Estimates, from a fitted model

Columns: ML-estimated enthalpy of formation [eV atom⁻¹]; ML-estimated polycrystalline bulk modulus [GPa]
Mo2.08Pt1.92 -0.29, 290
Pd1 Si2 -0.33, 140
Br10 O1 Rb4 Ru2 -1.24, 14
Co8 V1 -0.05, 180
copper(II) gallate (CuGa2O4) -1.85, 180
Nb1 O6 Rb2 (Fm-3m) -1.68, 30
Cu1 Pt2 Se4 -0.31, 80
TlHCl2 -0.87, 16
Li1 Na3 O4 Pb1 -1.58, 54
Cl2 H1 Li1 (R-3m) -1.40, 18
molybdenum monocarbide (MoC) -0.19, 350
Cs3 F10 La1 Sn1 -3.37, 31
Cr2 Ga1 O4 -2.32, 190
Mn1.92Ni0.08PdGa -0.37, 110
V2Pt (I4/mmm) -0.37, 230
Cu0.72Zn0.28SeO3 -1.00, 40